# Output of a DFT surrogate for possibly hypothetical materials (not calculations)

ML-r²SCAN with HSE06 band edges run on NaS3TcV (P-1), Va_V (remark: further charges may be stable) finished: acceptor ionization energy (0/−) = 0.53 eV
ML-DD-RSH-CAM run on zinc-blende MgS, N_S (remark: further charges may be stable) finished: acceptor ionization energy (0/−) = 2.14 eV
ML-r²SCAN+rVV10 with HSE06 band edges run on Cl2FO7Te2Y7 (R3m), S_Cl (remark: further charges may be stable) finished: acceptor ionization energy (0/−) = 0.07 eV
ML-r²SCAN with HSE06 band edges run on InO4V (Cmcm), F_O (remark: further charges may be stable) finished: acceptor ionization energy (0/−) = 4.57 eV
ML-HSE06 run on Ga3O14SbSi2Sr3 (P321), Eu_Ga (remark: further charges may be stable) finished: acceptor ionization energy (0/−) = 4.41 eV
ML-r²SCAN with HSE06 band edges run on FeP4 (P21/c), C_P (remark: further charges may be stable) finished: acceptor ionization energy (0/−) = 0.80 eV
ML-HSE06 run on Mg2N2Sr (P-3m1), Li_Mg (remark: further charges may be stable) finished: acceptor ionization energy (0/−) = 0.37 eV
ML-r²SCAN with HSE06 band edges run on O16Sn7Ti (Immm), Al_Sn (remark: further charges may be stable) finished: acceptor ionization energy (0/−) = 0.79 eV
ML-r²SCAN with HSE06 band edges run on Ba2GaO6Ta (Fm-3m), Ga_Ta (remark: further charges may be stable) finished: acceptor ionization energy (0/−) = 0.89 eV
ML-DD-RSH-CAM run on C3Er2N6 (R-3c), Mg_Er (remark: further charges may be stable; 4f levels left out) finished: acceptor ionization energy (0/−) = 1.51 eV
ML-r²SCAN with HSE06 band edges run on AgCd2InS4 (Pmn21), Ag_Cd (remark: further charges may be stable) finished: acceptor ionization energy (0/−) = 0.57 eV
ML-DD-RSH-CAM run on Al3Ge2O14SbSr3 (P321), Li_Sr (remark: further charges may be stable) finished: acceptor ionization energy (0/−) = 2.60 eV